Machine-learning estimates, not calculations

ML-predicted HSE06 hybrid DFT predicts that a S-for-O substitution paired with a Hf-for-Si substitution in alpha-quartz silica (space group P3₂21) has an E_bind for (Hf_{Si}–S_{O})′′ from Hf_{Si}′ + S_{O}× + e⁻ (energy cost of separating the pair) of 1.11 eV. ML-predicted r2SCAN meta-GGA gives the S–vacancy pair moving on the O sublattice in tetragonal tin monoxide (q = +2) a migration barrier of 1.84 eV. ML-HSE06 hybrid DFT predicts that a Re-for-Hf substitution paired with a C-for-O substitution in baddeleyite-type hafnia (remark: shallow levels aren't counted) has an acceptor level (0/−) above E_v of 3.4 eV. surrogate HSE06 hybrid DFT gives a Li interstitial defect paired with a Cr interstitial defect in tetragonal rutile tin dioxide (remark: shallow levels aren't counted) a double donor level (2+/+) above E_v of 2.17 eV. ML-estimated HSE06 hybrid DFT predicts that a Sc-for-Ga substitution paired with a Mg-for-Ga substitution in gallium arsenide has an E_bind for (Mg_{Ga}–Sc_{Ga})′ from Mg_{Ga}′ + Sc_{Ga}× (energy cost of separating the pair) of 0 eV. ML-HSE06 hybrid DFT gives N on C's site next to interstitial Na in 3C-SiC (space group F-43m) (remark: shallow levels aren't counted) a transition level (2+/0) above E_v of 2.05 eV. estimated HSE06 hybrid DFT predicts that C interstitial migration in aluminum arsenide (q = -1) has a migration barrier of 1.07 eV. ML-estimated HSE06 hybrid DFT gives a vanadium interstitial defect paired with a Hf-for-In substitution in CuAu-I ordered InGaAs₂ (space group P-4m2) (an ordered alloy) an E_bind for neutral defects (energy cost of separating the pair) of 0.05 eV. ML-predicted HSE06 hybrid DFT predicts that an Y-for-Ga substitution paired with a Ca-for-Ga substitution in gallium nitride has an E_bind for neutral defects (energy cost of separating the pair) of -0.01 eV. estimated HSE06 hybrid DFT predicts that a Ni interstitial defect paired with a B-on-N antisite in c-boron nitride has an E_bind for E_F at the CBM (energy cost of separating the pair) of 1.08 eV. estimated HSE06 hybrid DFT predicts that an I-for-As substitution paired with an As-on-B antisite in c-boron arsenide has an E_bind for (As_{B}–I_{As})× from As_{B}× + I_{As}× (energy cost of separating the pair) of 0.85 eV. surrogate HSE06 hybrid DFT gives an Y-for-Ga substitution paired with a Li-for-Ga substitution in β-gallium(III) oxide an E_bind for (Li_{Ga}–Y_{Ga})′ from Li_{Ga}′ + Y_{Ga}× (energy cost of separating the pair) of 0.33 eV.